Surrogate-model predictions

With estimated r²SCAN+rVV10, we obtain for Ru2B3(10-12) on HfIr3(100) a work of separation (WoS) of 5.6 J m-2.
Calculations on Zr3O(11-23) on TiC(100) with estimated r²SCAN+rVV10 yield a work of separation (WoS) of 3.8 J m-2.
Calculations on R-3m B6As(10-11) on Cmcm AgCuS(100) with estimated r²SCAN+rVV10 yield a work of separation (WoS) of 1.8 J m-2.
With estimated r²SCAN+rVV10, we obtain for P63/mmc Ti(10-10) on Pnma Ru2Si(001) a work of separation (WoS) of 5.4 J m-2.